Surrogate-model predictions

film of ThP (100) (Fm3̄m) on Cu₂ZnGeS₄ (001) (I4̄2m)
functional: estimated r2SCAN+rVV10
remark: this method failed a lab check: work of separation
work per unit area to separate the interface into two free surfaces: 1.1 J m-2

Pm$\bar{3}$m CsCl(110) deposited on Cmcm NaAlF$_4$(010)
functional: estimated r2SCAN+rVV10
work per unit area to separate the interface into two free surfaces: 0.3 J m-2

P$\bar{4}$2$_1$c Pd$_4$S(100) deposited on Fm$\bar{3}$m Fe$_3$Al(110)
functional: estimated r2SCAN+rVV10
work per unit area to separate the interface into two free surfaces: 4.1 J m-2

P$\bar{3}$1c Ti$_6$O(10$\bar{1}$0) deposited on Fm$\bar{3}$m ScSe(100)
functional: estimated r2SCAN+rVV10
work per unit area to separate the interface into two free surfaces: 1.9 J m-2

Pnma Pd3B(010) on Pna21 BeSiN2(100)
functional: estimated r2SCAN+rVV10
remark: this method failed a lab check: work of separation
work per unit area to separate the interface into two free surfaces: 2.5 J m-2

Fm$\bar{3}$m Ag(100) deposited on P2$_1$/c SrBiO$_3$(010)
functional: estimated r2SCAN+rVV10
remark: this method failed a lab check: work of separation
work per unit area to separate the interface into two free surfaces: 1.4 J m-2

Fm$\bar{3}$m Au(111) deposited on R$\bar{3}$c NaNO$_3$(11$\bar{2}$0)
functional: estimated r2SCAN+rVV10
remark: this method failed a lab check: work of separation
work per unit area to separate the interface into two free surfaces: 0.4 J m-2

P63/mmc Ho(0001) on P6/mmm LaZn5(0001)
functional: estimated r2SCAN+rVV10
work per unit area to separate the interface into two free surfaces: 2.9 J m-2